Estimates, from a fitted model

Columns: ML-estimated polycrystalline bulk modulus [GPa]; ML-estimated highest phonon frequency ω_max [meV]; ML-estimated enthalpy of formation [eV/atom]
Gd$_{5}$Pt$_{4}$ 92 20 -1.10
Al$_{2}$BaO$_{7}$Sm$_{2}$ 157 91 -3.63
MnCS3 38.2 130 -0.44
C$_{0.9975}$Al$_{0.0025}$ 439 170 -0.03
F$_{7}$FeMnNa$_{2}$ 55 70 -2.85
FeO$_{4}$P$_{2}$ 56 140 -1.93
La4Co3O8 123 67 -2.76
Al$_{2}$Fe$_{3}$Ge$_{3}$O$_{12}$ 177 110 -2.23
BrCoS 26.0 54 -0.56
TiAlAgO4 126 110 -2.67
Mn$_{8}$Se$_{0.2}$N$_{0.8}$ 134 71 -0.14
InSbTeSe2 33.2 26 -0.36
HC$_{4}$NO$_{3}$F$_{2}$ (space group P2$_{1}$/c) 10.4 380 -0.73
OSn$_{2}$ (space group I4/mcm) 46.1 39 -0.85
YSbO4 158 94 -2.70
Eu$_{0.2}$Ca$_{0.8}$Br$_{2}$ 22.4 26 -2.32